Mg5Zr5N4 [P-3m1], (0001) surface; ML-DFT (r2SCAN); electron work function: 4.05 eV
copper sulfide (CuS) [Fm-3m, no. 225], (100) surface plane; ML-DFT (r2SCAN); electron work function: 5.47 eV